Estimates from a network trained on simulations for possibly hypothetical materials (not first-principles results).

CdF$_{2}$(111) [Fm$\bar{3}$m] covered by NiSi(011) [Pnma], coincidence cell 3 by ML-r2SCAN+rVV10 (remark: this method failed a lab check) -> work of separation per unit area 1.21 J m-2
InGeTe$_{3}$ (R$\bar{3}$, No. 148) by ML-r2SCAN+rVV10 -> bulk modulus K 26.1 GPa
La$_{4}$CSeO$_{2}$ (P2/m, No. 10) by ML-DFT (r2SCAN) -> ω$_{p}$ 3.57 eV
Sr$_{2}$Y$_{2}$Se$_{5}$ (P$\bar{1}$, No. 2), (0 0 1) surface by ML-r2SCAN+rVV10 -> ionisation energy 5.14 eV
SrZr$_{12}$Al$_{2}$In$_{4}$ (I4/mmm, No. 139) by ML-DFT (r2SCAN) -> ω$_{p}$ 2.36 eV
Fr$_{2}$(OH)Cl (P2$_{1}$/m, No. 11) by ML-r2SCAN+U -> G 6.4 GPa
Mg2(SiH2O2N)(BO3) (Ama2) by ML-DFT (r2SCAN) -> formation energy from the elements -2.28 eV atom⁻¹
PdAu2P3 (Imm2) by ML-DFT (r2SCAN) -> G 29.7 GPa
C$_{4}$H$_{8}$BF$_{4}$NaO (P2$_{1}$/c, No. 14) by ML-r2SCAN+rVV10 -> conduction-band effective mass 1.64 m0
LaAsTe(001) [Pnma] covered by Rh$_{2}$Ge$_{3}$(001) [Pnma] by ML-r2SCAN+rVV10 (remark: this method failed a lab check) -> work of separation per unit area 1.35 J m-2
Cs$_{2}$GeI$_{3}$Br (Amm2, No. 38) by ML-r2SCAN+rVV10 -> hole mass 0.181 m0
Li$_{4}$Pd (C2/m, No. 12) by ML-DFT (r2SCAN) -> ω$_{p}$ 4.94 eV
AlGaSb (Al fraction 0.4375)/InAlSb (In fraction 0.3125) interface, pseudomorphic on In$_{0.25}$Ga$_{0.75}$Sb(001) by ML-HSE06 + SOC (remark: this method failed a lab check) -> CBM of In$_{0.3125}$Al$_{0.6875}$Sb relative to Al$_{0.4375}$Ga$_{0.5625}$Sb 0.28 eV
NiCa$_{3}$ (Pm$\bar{3}$m, No. 221), (1 1 1) surface by ML-RPBE -> H adsorption energy (RPBE) -0.60 eV
melt-quenched amorphous (B$_{0.44}$Al$_{0.41}$Sc$_{0.15}$)$_{2}$O$_{3}$ by ML-hybrid DFT (HSE06) (remark: a learned potential made the glass) -> estimated E$_{g}$ including tail states 5.54 eV
LaAl$_{0.25}$In$_{0.75}$O$_{3}$/NaSbO$_{3}$ interface, pseudomorphic on SrHf$_{0.25}$Ti$_{0.75}$O$_{3}$(001) by an ML model of a dielectric-dependent hybrid + SOC (remark: this method failed a lab check) -> VBM of LaAl$_{0.25}$In$_{0.75}$O$_{3}$ relative to NaSbO$_{3}$ 0.88 eV
BaPbHf2(BO3)4 (R-3) by ML-r2SCANh -> formation energy from the elements -2.99 eV atom⁻¹
SrMg$_{2}$Sb$_{2}$(0001) [P$\bar{3}$m1] covered by SrNb$_{4}$O$_{6}$(001) [P4/mmm] by ML-r2SCAN+rVV10 (remark: this method failed a lab check) -> work of separation per unit area 1.07 J m-2
MnO$_{2}$ (Fdd2, No. 43), (0 0 1) surface by ML-DFT (r2SCAN) -> E$_{surf}$ 1.20 J m-2
two-layer RhI$_{2}$ slab by ML-r2SCAN+rVV10 (remark: this method failed a lab check) -> separation energy per unit area 0.273 J m-2
melt-quenched amorphous titanium-aluminum-silicon-selenium (50 at.% Ti, 30 at.% Al, 7 at.% Si and 13 at.% Se) by ML-r2SCAN+rVV10 (remark: a learned potential made the glass) -> Young modulus 119 GPa
SrZrO$_{3}$(110) [Pm$\bar{3}$m]/OsSb$_{2}$(010) [Pnnm] by ML-r2SCAN+rVV10 with HSE06 band edges -> VBM of SrZrO$_{3}$ relative to OsSb$_{2}$ -2.55 eV
Sr$_{2}$NF (R3m, No. 160) by ML-DFT (r2SCAN) -> hole mass 10.5 m0
InP/GaAs0.0625Sb0.9375 on GaSb(110) by ML-HSE06 + SOC (remark: this method failed a lab check) -> VBM of InP relative to GaAs$_{0.0625}$Sb$_{0.9375}$ -0.84 eV
Ba2RuOF6 (Cc), (31-1) surface, from the bulk band edges by ML-hybrid DFT (HSE06) -> ionisation energy 6.59 eV
BL In$_{2}$Se$_{5}$ (SG #15) by ML-r2SCAN+rVV10 (remark: this method failed a lab check) -> separation energy per unit area 0.317 J m-2
trigonal Ca9SiPtSe2S6 (#147), temperature: 300 by ML-r2SCAN+D4 -> κ$_{L}$ (avg., isotopically pure, 300 K, r2SCAN-BTE) 3.5 W m-1 K-1
K3Cd3Te6W4Cl15 (I-42m) by ML-r2SCAN+rVV10 -> bulk modulus K 19.0 GPa
Pd$_{2}$GaAl$_{4}$ (R$\bar{3}$m, No. 166) by ML-DFT (r2SCAN) -> estimated band-gap energy 0.00 eV
melt-quenched amorphous gallium-zirconium-germanium-tellurium (35 at.% Ga, 26 at.% Zr, 13 at.% Ge and 26 at.% Te) by ML-r2SCAN+rVV10 (remark: a learned potential made the glass) -> Young modulus 62 GPa
Sr$_{2}$Nb$_{2}$La$_{5}$ (P4/mmm, No. 123) by ML-DFT (r2SCAN) -> bulk modulus K 26.4 GPa
Ba$_{3}$SrLi$_{4}$SnBi$_{5}$ (Immm, No. 71) by ML-r2SCAN+rVV10 -> formation energy from the elements -0.89 eV atom⁻¹